# A fitted model's guesses for materials that may not exist (not simulated directly)

ML-r²SCAN predicts that Ca3Cd3Si2 (No. 115) has a reflectance (550 nm) of 53.8 %. ML-r²SCAN predicts that IrZn8In2 (No. 12) has a reflectance (550 nm) of 65.9 %. ML-r²SCAN predicts that ScTi2Mo (No. 123) has a reflectance (550 nm) of 52.4 %. ML-r²SCAN predicts that Sr2Mg4Zn3Cu4Ag4 (No. 83) has a reflectance (550 nm) of 77.1 %. ML-r²SCAN gives Sr5Y2Si9Pt10 (No. 99) a reflectance (550 nm) of 52.1 %. ML-r²SCAN gives Ce2Ir4AlP3 (No. 115) a reflectance (550 nm) of 44.9 %. ML-r²SCAN predicts that Ca6Ru5Sn7 (No. 193) has a reflectance (550 nm) of 46.6 %. ML-r²SCAN predicts that Sr2LaPd (No. 123) has a reflectance (550 nm) of 56.3 %. ML-r²SCAN predicts that LiHf3Pt2C2 (P3m1) has a reflectance (550 nm) of 44.0 %. ML-r²SCAN gives AlCrN2 (No. 122) a reflectance (550 nm) of 23.8 %. ML-r²SCAN gives Y2Ti12InNi3RuC7 (No. 129) a reflectance (550 nm) of 47.8 %. ML-r²SCAN predicts that Sr2Rh2Sn (No. 15) has a reflectance (550 nm) of 52.1 %. ML-r²SCAN predicts that Cs4Mg3 (I4/mmm) has a reflectance (550 nm) of 44.3 %. ML-r²SCAN predicts that Nb2Ga2CoMo (No. 12) has a reflectance (550 nm) of 54.9 %. ML-r²SCAN gives Sr5Zr6Te3NO6 (No. 189) a reflectance (550 nm) of 32.6 %. ML-r²SCAN predicts that Ru2Zn2P (P4/mbm) has a reflectance (550 nm) of 47.8 %. ML-r²SCAN predicts that Ba3Pt2Ga2 (No. 71) has a reflectance (550 nm) of 49.4 %. ML-r²SCAN predicts that Nb3Mo2ReAl2 (C2) has a reflectance (550 nm) of 56.7 %. ML-r²SCAN gives In4Ga3Sn (No. 7) a reflectance (550 nm) of 84.0 %. ML-r²SCAN gives LuScPd (No. 62) a reflectance (550 nm) of 49.1 %. ML-r²SCAN gives BaPt5P2 (No. 71) a reflectance (550 nm) of 45.0 %. ML-r²SCAN predicts that La2Ni2Ge2C (No. 12) has a reflectance (550 nm) of 46.3 %. ML-r²SCAN gives Ti3TaMo8 (No. 71) a reflectance (550 nm) of 59.1 %. ML-r²SCAN predicts that HfZr5Mn5Al7 (No. 67) has a reflectance (550 nm) of 54.9 %.